# Learned estimates of DFT results for possibly hypothetical materials

| crystal | symmetry | case | theory | remark | result |
|---|---|---|---|---|---|
| InNa3O8P2 | C2/m | - | ML-DFT-r2SCAN | - | ε_inf 2.66 |
| Ca(001) on Si3N4(0001) (β-silicon nitride structure) | - | - | ML-r²SCAN+rVV10 with HSE06 band edges | - | Schottky barrier to the conduction band 3.12 eV |
| OTeZr | P4/nmm | - | ML-GW (G₀W₀@r²SCAN) | - | estimated band gap 1.54 eV |
| a-S0.54Ge0.23Te0.23 | - | - | ML-r²SCAN+rVV10 | a learned potential made the glass | Young's modulus of elasticity 15.3 GPa |
| (11-20) F3NO2Zn surface | P63/m | from the bulk band edges | ML-r²SCAN+U+rVV10 | - | VBM depth below vacuum 8.70 eV |
| 1L HfSe2 contacted by In (101) | - | - | ML-r²SCAN+rVV10 with HSE06 band edges | this method failed a lab check | Schottky barrier to the conduction band 0.18 eV |
| CdGe2Na4PoSe9 | P-1 | - | ML-DFT-r2SCAN | - | low-frequency dielectric constant 15.7 |
| a-Se0.51Te0.35Ge0.14 | - | - | ML-r²SCAN+rVV10 | a learned potential made the glass | energy of formation from the elements -0.02 eV atom⁻¹ |
| Ca2AsAt | R-3m | - | ML-DFT-HSE06 | - | estimated band gap 2.16 eV |
| Si3Sb4O12 | I-43d | - | ML-DFT-HSE06 | - | estimated band gap 5.28 eV |
| Ba6PSSb2 | P21/c | V_S^×, under sulfur-rich conditions | ML-r²SCAN+rVV10 | - | E_f 5.16 eV |
| InLa3Te6 | P21212 | - | ML-DFT-r2SCAN | - | hole effective mass mh* 0.66 m0 |